Approximate values: calculated results with some random noise added.

The predicted valence band offset Ev(Sr0.5Pb0.5Zr0.75Ti0.25O3) − Ev(PbSn0.5Ti0.5O3) for Sr0.5Pb0.5Zr0.75Ti0.25O3/PbSn0.5Ti0.5O3 on PbSn0.5Ti0.5O3(001), using approximate dielectric-dependent hybrid with spin–orbit coupling, is about 0.1 eV.
With the approximate HSE06 with spin–orbit coupling functional, the valence band offset Ev(Al0.875Ga0.125As) − Ev(In0.1875Al0.5625Ga0.25As) for the interface of Ga0.125Al0.875As with In0.1875Al0.5625Ga0.25As, (001) orientation, at the in-plane lattice constant of Al0.875Ga0.125As works out to -0.16 eV.
Question: For the interface of Si0.375Ge0.53125Sn0.09375 with Sn0.03125Ge0.96875, (001) orientation, at the in-plane lattice constant of Ge, what is the valence band offset Ev(Si0.375Ge0.53125Sn0.09375) − Ev(Ge0.96875Sn0.03125) in approximate HSE06 with spin–orbit coupling? Answer: about 0.09 eV.
We report the approximate HSE06 with spin–orbit coupling valence band offset Ev(Si0.8125Ge0.1875) − Ev(Si0.0625Ge0.9375) for the interface of Ge0.1875Si0.8125 with Ge0.9375Si0.0625, (001) orientation, at the in-plane lattice constant of Si0.4375Ge0.5625 as -0.7 eV.
For the valence band offset Ev(Ge) − Ev(AlAs0.9375P0.0625) of Ge/AlAs0.9375P0.0625 on GaAs(110), approximate HSE06 with spin–orbit coupling yields about 1.3 eV.
We consider the interface of In0.25Ga0.75As0.25P0.75 with In0.0625Al0.25Ga0.6875As, (001) orientation, at the in-plane lattice constant of GaAs, for which the approximate HSE06 with spin–orbit coupling valence band offset Ev(In0.25Ga0.75As0.25P0.75) − Ev(In0.0625Al0.25Ga0.6875As) is -0.10 eV.
The valence band offset Ev(In0.5Al0.5As0.5Sb0.5) − Ev(GaSb) that approximate HSE06 with spin–orbit coupling assigns to the interface of In0.5Al0.5As0.5Sb0.5 with GaSb, (110) orientation, at the in-plane lattice constant of GaSb is -0.43 eV.
For Al0.625Ga0.375As/GaAs0.75Sb0.25 on GaAs(001), the approximate HSE06 with spin–orbit coupling valence band offset Ev(Al0.625Ga0.375As) − Ev(GaAs0.75Sb0.25) is -0.80 eV.
Here the valence band offset Ev(In0.1875Ga0.8125N) − Ev(In0.0625Al0.9375N) for the interface of Ga0.8125In0.1875N with Al0.9375In0.0625N, (0001) orientation, at the in-plane lattice constant of GaN (remark: this method failed a lab check: barrier for holes) is given by approximate HSE06 with spin–orbit coupling as about 0.66 eV.
Within approximate HSE06 with spin–orbit coupling, the valence band offset Ev(Al0.3125Ga0.6875N) − Ev(In0.125Al0.625Ga0.25N) for the interface of Ga0.6875Al0.3125N with In0.125Al0.625Ga0.25N, (0001) orientation, at the in-plane lattice constant of GaN (remark: this method failed a lab check: barrier for holes) comes to 0.26 eV.
With approximate HSE06 with spin–orbit coupling, the valence band offset Ev(In0.6875Al0.3125As) − Ev(InAs0.1875P0.8125) for In0.6875Al0.3125As/InAs0.1875P0.8125 on InP(001) is about 0.1 eV.
We consider the interface of Al0.375Ga0.625As0.5625Sb0.4375 with GaSb0.25As0.75, (001) orientation, at the in-plane lattice constant of InP, for which the approximate HSE06 with spin–orbit coupling valence band offset Ev(Al0.375Ga0.625As0.5625Sb0.4375) − Ev(GaAs0.75Sb0.25) is about 0.0 eV.
If approximate HSE06 with spin–orbit coupling is used for the interface of Ga0.6875In0.3125As with Al0.125In0.875As, (001) orientation, at the in-plane lattice constant of InP, the resulting valence band offset Ev(In0.3125Ga0.6875As) − Ev(In0.875Al0.125As) is -0.09 eV.
Note on the interface of Ga0.5In0.5As with In0.5625Al0.1875Ga0.25As, (001) orientation, at the in-plane lattice constant of InP: valence band offset Ev(In0.5Ga0.5As) − Ev(In0.5625Al0.1875Ga0.25As) with approximate HSE06 with spin–orbit coupling is 0.30 eV.
Estimated valence band offset Ev(KSbO3) − Ev(KTaO3) for the interface of KSbO3 with KTaO3, (001) orientation, at the in-plane lattice constant of SrTiO3 (approximate dielectric-dependent hybrid with spin–orbit coupling): -0.11 eV.
Checked the approximate HSE06 with spin–orbit coupling valence band offset Ev(In0.125Ga0.875Sb) − Ev(Al0.5625Ga0.4375Sb) for In0.125Ga0.875Sb/Al0.5625Ga0.4375Sb on In0.125Ga0.875Sb(001) and got 0.15 eV.
System: the interface of β-Ga1.5In0.5O3 with β-Ga1.75In0.25O3, (010) orientation, at the in-plane lattice constant of β-In0.5Ga1.5O3 (remark: this method failed a lab check: barrier for holes); functional: approximate dielectric-dependent hybrid with spin–orbit coupling; valence band offset Ev(β-In0.5Ga1.5O3) − Ev(β-In0.25Ga1.75O3): 0.06 eV.
